Estimates from a network trained on simulations for known or invented materials.

ML-r2SCAN+rVV10 run on BiOI monolayer/Sb(0001) interface finished: unrelaxed work of separation = 0.23 J/m²